Surrogate-model predictions

Within ML-HSE06, phosphorus on the hafnium site adjacent to interstitial nitrogen (P<sub>Hf</sub>–N<sub>i</sub>) in polar orthorhombic HfO<sub>2</sub> in Pca2<sub>1</sub>, orthorhombic (remark: shallow levels aren't counted) is found to have a trap level E<sub>t</sub> − E<sub>v</sub> (4-/6-) of 5.98 eV.

Within ML-estimated HSE06, silicon on the gallium site adjacent to interstitial beryllium (Si<sub>Ga</sub>–Be<sub>i</sub>) in GaN is found to have an association energy (Si<sub>Ga</sub><sup>+</sup> + Be<sub>i</sub><sup>2+</sup> + 2 e⁻ ⇌ (Si<sub>Ga</sub>–Be<sub>i</sub>)<sup>+</sup>, energy released on pairing) of -0.2 eV.

Within ML-r²SCAN, interstitial vanadium diffusion in AlAs (+2 charge state) is found to have a migration barrier of 1.61 eV.

Oxygen-vacancy-assisted migration of oxygen-site carbon in zircon-type ZrSiO<sub>4</sub> in I4<sub>1</sub>/amd, tetragonal (neutral) was studied in ML-predicted r²SCAN, where its migration barrier equals 2.25 eV.

Lanthanum on the aluminum site adjacent to interstitial copper (La<sub>Al</sub>–Cu<sub>i</sub>) in corundum (Al<sub>2</sub>O<sub>3</sub>) was studied in ML-estimated HSE06 (remark: shallow levels aren't counted), where its trap level E<sub>t</sub> − E<sub>v</sub> (+/-) equals 7.01 eV.

Within surrogate r²SCAN, interstitial phosphorus diffusion in ordered zinc blende Si<sub>0.5</sub>Ge<sub>0.5</sub> in F-43m, cubic (+3 charge state) is found to have a migration barrier of 1.09 eV.

Phosphorus on the indium site adjacent to zirconium on the zinc site (P<sub>In</sub>–Zr<sub>Zn</sub>) in InGaZnO<sub>4</sub> in P2/m, monoclinic (an ordered alloy) was studied in ML-estimated HSE06, where its association energy (P<sub>In</sub><sup>2+</sup> + Zr<sub>Zn</sub><sup>2+</sup> ⇌ (P<sub>In</sub>–Zr<sub>Zn</sub>)<sup>4+</sup>, energy released on pairing) equals -0.66 eV.

Silicon on the sulfur site adjacent to silicon on the sulfur site (Si<sub>S</sub>–Si<sub>S</sub>) in 2H-MoS<sub>2</sub> in P6<sub>3</sub>/mmc, hexagonal was studied in surrogate HSE06, where its association energy (E<sub>F</sub> = E<sub>v</sub> + E<sub>g</sub>/2, energy released on pairing) equals 1.27 eV.

Within surrogate HSE06, phosphorus on the oxygen site adjacent to an oxygen vacancy defect (P<sub>O</sub>–Vac<sub>O</sub>) in bixbyite In<sub>2</sub>O<sub>3</sub> is found to have an association energy (P<sub>O</sub><sup>3+</sup> + Vac<sub>O</sub><sup>2+</sup> ⇌ (P<sub>O</sub>–Vac<sub>O</sub>)<sup>5+</sup>, energy released on pairing) of -1.18 eV.

Fluorine on the silicon site adjacent to interstitial potassium (F<sub>Si</sub>–K<sub>i</sub>) in 4H-SiC was studied in estimated HSE06 (remark: shallow levels aren't counted), where its trap level E<sub>t</sub> − E<sub>v</sub> (2+/+) equals 1.24 eV.

Magnesium on the germanium site adjacent to phosphorus on the germanium site (Mg<sub>Ge</sub>–P<sub>Ge</sub>) in α-quartz GeO<sub>2</sub> was studied in ML-estimated HSE06, where its association energy (Mg<sub>Ge</sub><sup>-</sup> + P<sub>Ge</sub><sup>+</sup> ⇌ (Mg<sub>Ge</sub>–P<sub>Ge</sub>)<sup>0</sup>, energy released on pairing) equals 1.45 eV.

Strontium on the zirconium site adjacent to tungsten on the zirconium site (Sr<sub>Zr</sub>–W<sub>Zr</sub>) in ordered Hf<sub>0.5</sub>Zr<sub>0.5</sub>O<sub>2</sub> in Pc, monoclinic (an ordered alloy) was studied in ML-estimated HSE06, where its association energy (Sr<sub>Zr</sub><sup>2-</sup> + W<sub>Zr</sub><sup>2+</sup> ⇌ (Sr<sub>Zr</sub>–W<sub>Zr</sub>)<sup>0</sup>, energy released on pairing) equals 0.92 eV.

Within ML-estimated HSE06, silver on the zirconium site adjacent to carbon on the zirconium site (Ag<sub>Zr</sub>–C<sub>Zr</sub>) in monoclinic ZrO<sub>2</sub> in P2<sub>1</sub>/c, monoclinic (remark: shallow levels aren't counted) is found to have a trap level E<sub>t</sub> − E<sub>v</sub> (2+/+) of 0.42 eV.

Within ML-predicted HSE06, cadmium on the cerium site adjacent to interstitial nickel (Cd<sub>Ce</sub>–Ni<sub>i</sub>) in ceria (CeO<sub>2</sub>) is found to have an association energy (Cd<sub>Ce</sub><sup>2-</sup> + Ni<sub>i</sub><sup>0</sup> ⇌ (Cd<sub>Ce</sub>–Ni<sub>i</sub>)<sup>2-</sup>, energy released on pairing) of 0.91 eV.

I on Si's site next to interstitial vanadium (V, which isn't a vacancy) in diamond cubic Si in Fd-3m was studied in ML-HSE06, where its association energy (I<sub>Si</sub><sup>+</sup> + vanadium<sub>i</sub><sup>+</sup> ⇌ (I<sub>Si</sub>–vanadium<sub>i</sub>)<sup>2+</sup>, energy released on pairing) equals 0.74 eV.

Sodium on the magnesium site adjacent to tellurium on the oxygen site (Na<sub>Mg</sub>–Te<sub>O</sub>) in MgO was studied in ML-estimated HSE06 (remark: shallow levels aren't counted), where its trap level E<sub>t</sub> − E<sub>v</sub> (+/0) equals 1.81 eV.

Within ML-estimated HSE06, interstitial cobalt adjacent to interstitial chromium (Co<sub>i</sub>–Cr<sub>i</sub>) in Ge is found to have an association energy (neutral pair from neutral constituents, energy released on pairing) of 0.47 eV.

Interstitial bromine diffusion in zinc blende BN in F-43m, cubic (+1 charge state) was studied in ML-predicted HSE06, where its migration barrier equals 2.78 eV.

Interstitial carbon adjacent to interstitial nitrogen (C<sub>i</sub>–N<sub>i</sub>) in rutile SnO<sub>2</sub> was studied in ML-estimated HSE06, where its association energy (C<sub>i</sub><sup>4+</sup> + N<sub>i</sub><sup>+</sup> ⇌ (C<sub>i</sub>–N<sub>i</sub>)<sup>5+</sup>, energy released on pairing) equals -0.58 eV.